Neural-network predictions for materials that may not exist (not simulated directly):

Calculations on C10H8Cl2N2OPb (C2) with ML-HSE06 yield a predicted band gap of 3.30 eV. With ML-r²SCAN, we obtain for the La4Au(100) surface (I4/m) a work function of 2.80 eV.